Estimates for ideal, clean interfaces

Within estimated r2SCAN+rVV10, a tetragonal Nb₅Si₃(101)/hexagonal Zr₃Al₃C₅(0001) stack is found to have a work of interfacial separation of 2.8 J m-2.
an orthorhombic GdAlO₃(100)/tetragonal HgCdTe₂(100) [zincblende (110)] stack was studied in estimated r2SCAN+rVV10, where its work of interfacial separation equals 0.4 J m-2.
Within estimated r2SCAN+rVV10, a hexagonal WN(101̄0)/cubic ZnSe(100) stack (remark: this method failed a lab check: work of separation) is found to have a work of interfacial separation of 0.6 J m-2.
Within estimated r2SCAN+rVV10, Fm-3m MgSe(100) on Pm-3m CsPbBr3(110) is found to have a work of interfacial separation of 0.2 J m-2.
an orthorhombic IrGe(001)/hexagonal Ho(101̄1) stack was studied in estimated r2SCAN+rVV10, where its work of interfacial separation equals 3.8 J m-2.
Within estimated r2SCAN+rVV10, P-3m1 MgI2(0001) on R-3m SrCeN2(10-14) is found to have a work of interfacial separation of 0.4 J m-2.
an orthorhombic Pd₇Se₄(100)/anti-K2NiF4-type Ca₄Bi₂O(001) stack was studied in estimated r2SCAN+rVV10 (remark: this method failed a lab check: work of separation), where its work of interfacial separation equals 1.6 J m-2.
a hexagonal NdGa₂(0001)/trigonal SnS₂(0001) stack was studied in estimated r2SCAN+rVV10 (remark: this method failed a lab check: work of separation), where its work of interfacial separation equals 2.8 J m-2.
Within estimated r2SCAN+rVV10, a TiSi₂(010) [Cmcm]/sillenite-type Bi₁₂SiO₂₀(100) stack (remark: this method failed a lab check: work of separation) is found to have a work of interfacial separation of 2.1 J m-2.
Within estimated r2SCAN+rVV10, a rhombohedral BaSnF₆(101̄0)/orthorhombic SrCO₃(101) stack is found to have a work of interfacial separation of 0.4 J m-2.
Fm-3m GdSb(100) on Fm-3m TaN(100) was studied in estimated r2SCAN+rVV10, where its work of interfacial separation equals 1.9 J m-2.
a hexagonal Tc(101̄0)/hexagonal LaSeF(101̄0) stack was studied in estimated r2SCAN+rVV10 (remark: this method failed a lab check: work of separation), where its work of interfacial separation equals 0.7 J m-2.
Within estimated r2SCAN+rVV10, a Mn5Si3-type Ti₅Si₃(101̄0)/cubic SrF₂(110) stack (remark: this method failed a lab check: work of separation) is found to have a work of interfacial separation of 1.4 J m-2.
Within estimated r2SCAN+rVV10, a tetragonal V₃B₂(100)/monoclinic LuTaO₄(010) stack (remark: this method failed a lab check: work of separation) is found to have a work of interfacial separation of 1.5 J m-2.
Within estimated r2SCAN+rVV10, a hexagonal TiB₂(101̄1)/B1 LiF(100) stack (remark: this method failed a lab check: work of separation) is found to have a work of interfacial separation of 0.7 J m-2.
Within estimated r2SCAN+rVV10, an A15 Nb₃Te(110)/tetragonal Nb₅Ge₃(110) stack is found to have a work of interfacial separation of 4.8 J m-2.